# Surrogate-model predictions for possibly hypothetical materials (not simulated directly)

When Ge3CaSe4 in P4/mmm is calculated with ML-r2SCAN+rVV10, the mean interband ε2 from 800 to 2500 nm is 19.4.
When TmRhAu in P-62m is calculated with ML-r2SCAN meta-GGA, the reflectance (450 nm) is 52.6 %.
We ran ML-r2SCAN meta-GGA on MgSi5 in P31m and found that its interband ε2 (0.75 eV) is 1.05.
When Ba2GeSbN in P21/m is calculated with ML-r2SCAN+rVV10, the resistivity times mean free path along worst axis is 614 ×10⁻¹⁶ Ω m².
We ran ML-r2SCAN + spin-orbit coupling on Na3TlCe2Se6 in C2/m and found that its r2SCAN gap with the coupling is 0.36 eV.
We ran ML-r2SCAN meta-GGA on Ba11Ir4Ga9 in Cmmm and found that its density is 6.56 g/cm³.
We ran ML-r2SCAN+U on MnSnO4 in Cmmm and found that its isochoric specific heat at 298 K is 0.453 J/(g K).
When C16H14FeN6Se4 in P-1 is calculated with ML-r2SCAN+rVV10, the Debye temperature is 259 K.
When IrSc3O6 in P21/m is calculated with ML-r2SCAN+rVV10, the estimated gap slope with log volume is -0.63 eV.
When AuSiS in Cm (calculated at 300 K) is calculated with ML-r2SCAN+rVV10, the tunnelling percent of conductivity is 0.6.
When Sr4ZnSi3 in Pmm2 is calculated with ML-r2SCAN meta-GGA, the states at Fermi level is 0.332 per eV per atom.
When Zr2Ga2Al in Fdd2 is calculated with ML-r2SCAN meta-GGA, the volume is 18.2 Å³ per atom.